Machine-learning estimates, not calculations

With surrogate HSE06, we obtain for interstitial O and substitutional Cu on the Al site side by side in α-Al2O3 (remark: shallow levels aren't counted) a E(+1/0) − E_VBM of 1.09 eV.
With estimated HSE06, we obtain for Ca substituting for Zr with W occupying one Hf site as its nearest neighbour in HfZrO4 (Pc) (an ordered alloy) (remark: shallow levels aren't counted) a E(-2/-3) − E_VBM of 5.02 eV.
Calculations on P on the Mg sublattice next to one H atom in an interstitial position in MgO (Fm-3m) with estimated HSE06 yield a fixed-charge binding energy (q = +2) of 0.99 eV.
Calculations on F on Ge's site next to Ti on Ge's site in germanium with ML-estimated HSE06 yield a charge-neutral pair binding energy of 1.13 eV.
Calculations on the nearest-neighbour pair of the Na_i defect and an extra Si atom between lattice sites in quartz (SiO2) (P3221) with ML-predicted HSE06 (remark: shallow levels aren't counted) yield an energy of the +3/+1 transition above the valence band top of 3.28 eV.
Calculations on Mg on C's site next to vanadium (V, which isn't a vacancy) on Si's site in 4H-SiC (P63mc) with ML-predicted hybrid DFT (HSE06) (remark: shallow levels aren't counted) yield a (3+/2+) triple donor level above the valence band of 0.06 eV.
With ML-estimated r2SCAN, we obtain for As in interstitial configuration with charge -1 in wurtzite ZnO an activation energy for migration of 1.02 eV.
With surrogate r2SCAN, we obtain for interstitially diffusing Fe with charge +2 in GaAs (zinc-blende) a rate-limiting migration barrier of 0.57 eV.
With surrogate HSE06, we obtain for interstitial O as a nearest neighbour of S substituting for O in beta-Ga2O3 (C2/m) (remark: shallow levels aren't counted) a (+5/+4) level measured from the valence band maximum of 0.45 eV.
Calculations on the Zr_La-Fe_i pair in hexagonal La2O3 (P-3m1) with surrogate HSE06 (remark: shallow levels aren't counted) yield a thermodynamic charge transition level (+2/+1) from the valence band of 3.27 eV.
With ML-HSE06, we obtain for a defect pair of P at the Si position and interstitial vanadium in zinc-blende Si0.5Ge0.5 (ordered alloy) (remark: shallow levels aren't counted) an E(2+/+) - E_VBM of 0.47 eV.
With estimated HSE06, we obtain for one Cd atom in place of a host Ga atom immediately neighbouring a single Se atom replacing N in wurtzite GaN a binding energy associated with Cd_Ga(0) + Se_N(+1) → Cd_Ga–Se_N(+1) of 0.24 eV.
With ML-HSE06, we obtain for Ge on B's site next to S on N's site in BN (F-43m) a binding energy when E_F lies at the valence band's top of -1.54 eV.
With ML-r2SCAN, we obtain for Y on interstitial sites in the +1 charge state in AlN (P63mc) (wurtzite) a migration barrier of 1.36 eV.
With ML-estimated HSE06, we obtain for vacancy-assisted O on C sites (with V_C) in the +2 charge state in C (diamond-cubic) a long-range migration barrier of 6.89 eV.
Calculations on mobile interstitial S with charge +1 in Si3N4 (β-phase) with ML-predicted r2SCAN yield an energy barrier for diffusion (excluding formation) of 0.7 eV.
Calculations on Ga hopping via vacancies in ZrO2 (P21/c) (monoclinic, on O's site, paired with a vacancy of O, charge -1) with surrogate HSE06 yield a migration barrier of 2.89 eV.
With ML-HSE06, we obtain for the first-neighbour pair formed by the Ga_P substitutional defect and interstitial F in cubic InP (F-43m) a pair binding energy (Ga_P(+1) + F_i(-1) → Ga_P–F_i(0)) of 0.85 eV.
Calculations on O on Si's site next to P on Si's site in diamond cubic Si with ML-predicted HSE06 yield a binding energy evaluated at mid-gap of 1.24 eV.
Calculations on a K_i interstitial paired with an oxygen interstitial in monoclinic HfO2 (P21/c) with estimated HSE06 (remark: shallow levels aren't counted) yield a transition level above valence band (+2/+1) of 0.61 eV.
With estimated HSE06, we obtain for a nickel atom occupying a zinc site next to an extra, interstitial zinc atom in zinc-blende ZnS (F-43m) a pair binding energy (Ni_Zn(-1) + Zn_i(0) → Ni_Zn–Zn_i(-1)) of 1.29 eV.
Calculations on a complex of substitutional molybdenum on the germanium sublattice and zirconium replacing a germanium atom in rutile GeO2 with estimated HSE06 yield a binding energy (positive if they attract) (Mo_Ge(+2) + Zr_Ge(0) → Mo_Ge–Zr_Ge(+2)) of 0.23 eV.
With ML-estimated HSE06, we obtain for potassium in place of one titanium atom next to tin substituting for titanium in rutile TiO2 a binding energy in the neutral charge state of 0.04 eV.
With ML-HSE06, we obtain for Ga on O's site next to Si on Sn's site in rutile SnO2 (P42/mnm) a binding energy for all-neutral constituents of 1.28 eV.